{"formula": "FeCo3Ga4", "sg": "P4/mmm", "xc": "ML-r²SCAN", "bulk modulus B0 [GPa]": 161}
{"formula": "La3Al2CrO9", "sg": "C2", "xc": "ML-GGA-PBEsol", "bulk modulus B0 [GPa]": 194}
{"formula": "In8N7", "sg": "C2/m", "xc": "ML-r²SCAN+rVV10", "bulk modulus B0 [GPa]": 127}
{"formula": "Tm2Sc2TePbO10", "sg": "P21/c", "xc": "ML-r²SCAN", "bulk modulus B0 [GPa]": 146}